Surrogate-model predictions

According to ML-HSE06, a complex of interstitial Mn and a single As atom replacing Si at nearest-neighbour separation in diamond cubic Si has a pair binding energy (As_Si(+1) + Mn_i(0) → As_Si–Mn_i(+1)) of 0.08 eV.
According to estimated HSE06, the Zr_Zn-In_i pair in InGaZnO4 in P2/m (an ordered alloy) has a binding energy associated with Zr_Zn(+2) + In_i(+1) → Zr_Zn–In_i(+3) of -0.63 eV.
At the ML-estimated HSE06 level, B on Ga's site next to Ga on O's site in β-Ga2O3 shows a binding energy of the complex formed via B_Ga(0) + Ga_O(-1) → B_Ga–Ga_O(-1) of 1.22 eV.
At the ML-predicted HSE06 level, Hf substituting for Zr and the Fe-on-Zr substitution on neighbouring sites in monoclinic ZrO2 shows a binding energy of the pair in charge state +1 of 0.01 eV.
At the ML-HSE06 level, La on Zr's site next to interstitial Be in HfZrO4 in Pc (an ordered alloy) shows a neutral complex dissociation energy of 3.56 eV.
At the ML-HSE06 level, N substituting for As paired with F at a site normally held by As at nearest-neighbour distance in cubic GaAs shows a binding energy for all-neutral constituents of 0.5 eV.
According to ML-HSE06, the Br_O-Be_i pair in hexagonal La2O3 in P-3m1 has a binding energy of the pair in charge state +5 of -0.61 eV.
According to ML-estimated HSE06, a nearest-neighbor pair of Si on the P site and substitutional Al on the Ga sublattice in zinc-blende GaP in F-43m has a binding energy of the 0 complex of -0.04 eV.